Calculated results with some random noise added

Ge (Fd-3m), C migration by the vacancy mechanism, diamond-cubic, on Ge's site, paired with a vacancy of Ge, charge -2 by approximate HSE06 => migration energy (in all three dimensions) 2.63 eV
4H-SiC (P63mc), P on the C sublattice directly beside F on the C sublattice by approximate HSE06 (remark: at or just beyond a band edge in HSE06) => energy of the 0/-1 transition above the valence band top 3.29 eV